# Learned estimates of DFT results for known or invented materials

With ML-r²SCAN+U+rVV10, we obtain for ordered K₀.₅Li₀.₅FeCl₄ (space group P2₁, #4) an effective hole mass of 9.0 m_0.